Approximate values from a learned model (not calculations)

Compound & Symmetry & Functional & Result \\
\hline
TlAgZnCl₆ & P31m & ML-r²SCAN+U+rVV10 & hole effective mass m_h* 3.9 m_e \\
P₂H₁₆C₁₈SeO & P1̄ & ML-r²SCAN+rVV10 & hole effective mass m_h* 8.9 m_e \\
Ni₂VSbO₆ & P2₁/c & ML-r²SCAN+U & hole effective mass m_h* 8.1 m_e \\
Ge14H21NO & P21 & ML-r²SCAN+rVV10 & hole effective mass m_h* 2.13 m_e \\
Sr₃Ca₃Ce₄Hf₂N₁₂ & P1̄ & ML-r2SCAN & hole effective mass m_h* 1.72 m_e \\
Fr2PdCr2O8 & R32 & ML-r2SCAN & hole effective mass m_h* 7.5 m_e \\
Rb₃Fe₂Cu₅Se₄S₃ & Pnma & ML-r2SCAN & hole effective mass m_h* 2.00 m_e \\
Y₁₁MoF₃₆ & P1 & ML-r2SCAN & hole effective mass m_h* 48 m_e \\
MgScGaO4 & P2/c & ML-r²SCAN+U & hole effective mass m_h* 2.91 m_e \\
BiNd₃O₆ & C2 & an ML model of a calculation of effective masses (r²SCAN on HSE06's structure, without spin-orbit coupling) & average effective mass of holes 3.4 m_e \\
S₃I₂Cl₄ & I4̄2m & ML-r²SCAN+rVV10 & hole effective mass m_h* 2.68 m_e \\
Si4H14N16O2 & P-1 & ML-r²SCAN+rVV10 & hole effective mass m_h* 8.2 m_e \\